| Compound | Space group | Theory | Result |
|---|---|---|---|
| TmPdSb2 | Cmcm | ML-r2SCAN | daylight through a 10 nm film 27 % |
| Sc2RhNi9 | P4/mmm | ML-r2SCAN | mean field temperature 605 K |
| MnSb4N2H4Cl2 | C2/m | ML-r²SCAN+rVV10 and r²SCAN | electron polaron mass 0.7 m_e |
| Sr3La4O9 | R3 | ML-HSE06 | predicted band gap with spin-orbit coupling 4.6 eV |
| Ni5(SbO4)4 | P-1 | ML-r²SCAN+U | universal anisotropy index 0.28 |
| Hg3AsS4Br | P63mc | ML-HSE06 | birefringence 0.48 |
| Ba2DyVO6 | Fm-3m | ML-r2SCAN | density 6.9 g/cm³ |
| Cs3Na21Li3Hg8 | C2/m | ML-r2SCAN | states at the Fermi level 0.44 per eV per atom |